Approximate values: calculated results with some random noise added.

If you need the binding energy (positive if they attract) (between neutral defects) for Zr on Hf's site next to a vacancy of Hf in HfO2 (Pca21) (remark: Zr_Hf–v_Hf(0) has rearranged away from the named sites; the host may rearrange around Zr_Hf–v_Hf(0); Zr_Hf–v_Hf can rearrange into a lower defect; v_Hf(0) can rearrange into a lower defect; the host may rearrange around v_Hf(0); v_Hf can rearrange into a lower defect), approximate HSE06 gives -0.3 eV.
The electron barrier for the interface between Zr5Si3 and cadmium telluride (001) (remark: this method failed a lab check: a barrier's change between two contacts on one III–V crystal; this method failed a lab check: a barrier's change between two nitrides or other such compounds on Si or Ge), according to approximate r2SCAN with HSE06 band edges, is about 0.29 eV.
Next is a-Ti0.50(Si,Ge)0.50/Si0.5Ge0.5 (contact sample 4, dopant: Al on Ge, plane 4, site 3, NN: 1 Ge, 3 Si), where approximate HSE06 + spin-orbit coupling puts the segregation energy from the bulk at -0.57 eV.
For the Br interstitial at the interface between Ge and the Si(111) substrate (at a coverage of 1.95 × 10¹⁴ atoms cm⁻²) (remark: another sort of site lies lower), the approximate HSE06 segregation energy (from the interior of Ge) is about 0.01 eV.
Approximate r2SCAN (VASP, on a learned potential's structure, coarse mesh) segregation energy per defect for a Σ5(210) grain boundary in Rh with S in hole 1: about -1.92 eV.
The approximate r²SCAN functional places the energy relative to the main interface site (in place of As, in the interior of In0.5Al0.5As) for In0.5Al0.5As on (001) In0.5Ga0.5As with S substitution for As at the interface (at a coverage of 1.44 × 10¹⁴ atoms cm⁻²) at 0.06 eV.
